Machine-learning estimates, not calculations

| Compound | System | Functional | Eb for Sb_Si[+] + Sc_Si[0] ⇌ (Sb_Si–Sc_Si)[+] (energy cost of separating the pair) [eV] |
|---|---|---|---|
| 4H-SiC | Sb_Si–Sc_Si | ML-predicted HSE06 hybrid DFT | 0.03 |